1. YIn3/AlGaAs2(001): ML-r²SCAN interfacial energy 0.1 J m⁻²
2. IrO2/ZnO(0001): ML-r²SCAN interfacial energy 1.2 J m⁻²
3. YB12/InGaP2(001): ML-r²SCAN interfacial energy 1.3 J m⁻²
4. CuGa2 on AlGaN2(000-1): ML-r²SCAN interfacial energy 1.2 J m⁻²
5. WIr3/InAlAs2(001): ML-r²SCAN interfacial energy 1.3 J m⁻²
6. ErPt3 on 4H-SiC(0001): ML-r²SCAN interfacial energy 1.1 J m⁻²
7. MoN/AlGaSb2(001): ML-r²SCAN interfacial energy -2.9 J m⁻²
8. PdSb/GaN(10-10): ML-r²SCAN interfacial energy 1.6 J m⁻²
9. EuSi2/Si(111), with interfacial Zr: ML-r²SCAN interfacial energy 0.3 J m⁻²
10. TiGe2/In2AsP(110): ML-r²SCAN interfacial energy 0.9 J m⁻²
11. Mo3Os/AlN(0001): ML-r²SCAN interfacial energy 2.8 J m⁻²
12. CoIn2/GaN(10-10): ML-r²SCAN interfacial energy 1.4 J m⁻²